Estimates, from a fitted model

# ML-estimated band gap [eV]; ML-estimated formation enthalpy [eV atom⁻¹]; ML-estimated Debye temperature [kelvins]; ML-estimated hardness [GPa]; ML-estimated high-frequency permittivity
Ba1.7758Cu0.0362H2.618F 2.85, -1.56, 253, 2.46, 3.59
Ce0.2Lu0.8RbS2 3.08, -2.09, 247, 2.19, 4.32
Mg0.8Cd0.2GeO3 (space group No. 148) 5.06, -2.35, 576, 10.2, 3.24
Al2CuAsSe2 2.18, -0.73, 309, 3.77, 6.7
Cl2 Ga1 K1 O3 Zn2 5.44, -1.94, 255, 2.74, 2.63
B0.6Al0.4As 1.72, -0.23, 500, 11.1, 9.2
TlInS1.3Se0.7 2.03, -0.62, 172, 0.89, 7.9
Hg0.46Te0.55In0.54P0.45 0.57, -0.23, 170, 1.73, 11.9
Cs2 Mo3 O16 Se3 3.18, -1.64, 252, 2.73, 3.96
ordered Bi2Se1.75S1.25 0.44, -0.31, 185, 1.04, 18.4
Sb2Te2.96Se0.04 0.27, -0.13, 163, 0.69, 48.3
Ag1 Eu1 Se3 Sm1 1.69, -1.71, 205, 1.65, 7.6
As2 In1 Li1 Se6 1.67, -0.42, 187, 1.11, 8.7
GaSb0.29As0.71 0.90, -0.34, 316, 5.8, 12.2
B3 Br3 O6 W1 2.68, -1.92, 224, 3.68, 3.38
Li2CrH4O6 3.03, -1.54, 388, 2.01, 2.91
AgSb0.9As0.1F6 4.06, -2.11, 193, 1.18, 2.11
Br6 Ho1 Na3 5.10, -1.98, 163, 0.51, 2.89
AgNdTe2 1.17, -1.10, 185, 1.38, 10.1
AgHg1.2S0.8PO4 (space group No. 55) 2.79, -1.40, 227, 2.77, 4.11
F2 6.13, -0.22, 157, 0.52, 2.24
Cs1 P1 Se10 V2 1.13, -0.56, 152, 1.51, 6.9
Cl8 Cu1 Fe2 1.98, -0.95, 186, 1.48, 4.22
Ag1 Bi2 I1 S3 1.06, -0.34, 164, 0.79, 12.3